crystal	space group	case	functional	remark	result
ordered Sn₀.₈₇₅Ge₀.₁₂₅O₂	#71	(0 1 1)-oriented surface, from the bulk band edges	ML-DFT-r2SCAN	-	ionization energy 8.2 eV
AlCdLiTe₃	#20	-	ML-DFT-HSE06	-	estimated band gap 2.7 eV
a-Sn₀.₈₂In₀.₁₈O₁.₉₁	-	-	ML-r²SCAN+rVV10	a learned potential made the glass	density 6.6 g/cm³
Ni4ZnTe3	Cmmm	-	ML-DFT-r2SCAN	-	shear modulus 34 GPa
Ag₂Pd₄Ru	#139	-	ML-DFT-r2SCAN	-	shear modulus 52 GPa
AsCd₂I	#115	-	ML-r²SCAN+rVV10	-	estimated band gap 1.0 eV
GaLiO₁₂P₄	#8	-	ML-r²SCAN+rVV10	-	hole mass 7 m_e
AlBi₈F₄₈Ga₇	#42	Ga self-interstitial	ML-DD-RSH-CAM	further charges may be stable	transition level above valence band (+1/0) 7.0 eV
HfGa₃/AlGaN₂ (101̄0) contact	-	-	ML-r²SCAN with HSE06 band edges	this method failed a lab check	electron barrier 1.3 eV
GeSSb₄Se₆	#164	-	ML-r²SCAN and r²SCAN+rVV10	-	electronic permittivity 23
AlF₆Mn	#2	-	ML-r²SCAN+U	-	bulk modulus 36 GPa
LiS₄Sc₃	#65	-	ML-DFT-r2SCAN	-	plasma frequency 4.2 eV
Co₂Fe₄Nb₃	#42	-	ML-DFT-r2SCAN	-	formation energy 0.0 eV per atom
ZrTi on amorphous SiO2	-	-	ML-DFT-r2SCAN	a learned potential made the glass	unrelaxed work of separation 3.4 J/m²
hexagonal ScB₂ (112̄0)/rhombohedral CuAlO₂ (011̄2) interface, fit 2	-	-	ML-r²SCAN+rVV10 with HSE06 band edges	this method failed a lab check	electron barrier 1.4 eV
stack of two SrGa₂Se₄ monolayers	-	-	ML-r²SCAN+rVV10	this method failed a lab check	work of separation 0.27 J/m²
N in an hcp Co matrix (T = 800 K)	-	-	ML-DFT-r2SCAN	-	free energy of segregation to grain boundaries -0.5 eV
1L Bi₂Te₃ in contact with In (001)	-	-	ML-r²SCAN+rVV10	-	unrelaxed work of separation 0.4 J/m²
CsNa₂NbO₄	#121	-	ML-DFT-HSE06	-	estimated band gap 5.7 eV
KSb₃Se₅	#14	-	ML-r²SCAN+rVV10	without LO-TO splitting	highest zone-center phonon 233 cm⁻¹
Fm-3m VN(100) on F-43m ZnS(110), fit 3	-	-	ML-r²SCAN+rVV10 with HSE06 band edges	this method failed a lab check	electron barrier 1.2 eV
amorphous Sb23Si6Se63Te8	-	-	ML-r²SCAN+D3	a learned potential made the glass	formation energy -0.1 eV/atom
CdZr2O5	Pbam	Cd on Zr's site, in the growth that favours it most	ML-r²SCAN with HSE06 band edges	further charges may be stable	formation energy with Fermi level in mid gap 1.1 eV
GaAl2V3S12	C2	-	ML-r²SCAN, quasi-harmonic to first order	-	mean linear thermal expansion at 300 K by r2SCAN 16 10⁻⁶/K